A fitted model's guesses (not first-principles results):

TiZn gate electrode on ZrO₂, with 7 interfacial O atoms per nm² | ML-DFT (r2SCAN) (remark: a learned potential made the glass; this method failed a lab check) | effective work function: 3.88 eV
amorphous Hf-Zr-Al-O-N (cation ratio Hf:Zr:Al = 43:39:18, N/(N+O) = 0.08) | ML-r2SCAN+rVV10 (remark: a learned potential made the glass) | density (d): 7.05 g/cm3
CrBi₈Ba₃F₃₂ [Cm] | ML-DFT-PBEsol | formation energy per atom: -2.71 eV per atom
hafnium metal [P6₃/mmc], dilute Mn solute | ML-DFT (r2SCAN) | heat of solution ΔH_sol from the pure element: 0.42 eV
CdZnSm₄SiGeO₁₂ [P1̄] | ML-DFT (r2SCAN) | high-frequency dielectric constant ε_∞ (r2SCAN): 3.89
BiLiO₂(0001) surface [R3̄m] | ML-r2SCAN+rVV10 | surface energy γ: 0.28 J/m2
W (100) contact to 1L SnSe | ML-r2SCAN+rVV10 | unrelaxed separation energy per unit area: 4.53 J/m2
K₂YCO₇P [P2₁/m] | ML-r2SCAN+D4 | B_0: 52 GPa